# ML estimates for possibly hypothetical materials

We ran ML-HSE06 on La4N2Se3 (C2/c) and found that its predicted band-gap energy is 2.35 eV.
We ran ML-r²SCAN+rVV10 and HSE06 on Ca(SCN)2 (C2/m) and found that its optical dielectric constant is 3.52.
We ran ML-r²SCAN+rVV10 on a (010)-oriented surface of CdInPS (Pca21) and found that its ionization energy is 5.66 eV.
When a-Ge43Se38Sb19 is calculated with ML-r²SCAN+rVV10 (remark: a learned potential made the glass), the elastic modulus (E) is 34.4 GPa.
We ran ML-r²SCAN+rVV10 on Ca3O2S (Cc) and found that its average LTC at 300 K excluding isotope scattering, from r2SCAN Boltzmann transport calculations is 5.4 W m⁻¹ K⁻¹.
When the (10-10) surface of Pr3AgLi (P31m) is calculated with ML-r2SCAN, the work function Φ is 2.91 eV.
When Ho4PtSi3 (holmium platinum silicide) (Pmm2) is calculated with ML-r2SCAN, the bulk resistivity at room temperature is 54 μΩ·cm.
We ran ML-r²SCAN with HSE06 band edges on the TaAl3/ZnSe(001) contact (remark: this method failed a lab check) and found that its n-SBH is 0.67 eV.
When the Er3Si5/ZnO(10-10) contact is calculated with ML-r²SCAN with HSE06 band edges (remark: this method failed a lab check; 4f levels left out), the n-SBH is -0.40 eV.
We ran ML-r2SCAN on Al2O3 with a crystalline Pt3Ru overlayer (remark: a learned potential made the glass; this method failed a lab check) and found that its effective work function is 5.47 eV.
When crystalline TiPbC2 on amorphous ZrO2 with 7 O/nm² between them is calculated with ML-r2SCAN (remark: a learned potential made the glass), the unrelaxed work of separation is 3.03 J/m².
When ordered Sr4.5Ca0.5SbCl3F10 (P-1) is calculated with ML-r²SCAN+rVV10, the enthalpy of formation is -3.63 eV per atom.